Task: estimate the ML-r2SCAN meta-GGA result for Na4SrAs2 (space group R-3m, No. 166) (temp. 300 K).
Answer: 90% thermal conductivity accumulation frequency 146 cm-1

Task: estimate the ML-r2SCAN+rVV10 result for La4LiSeS2 (space group P2/m, No. 10).
Answer: wavelength at the reflectance minimum 457 nm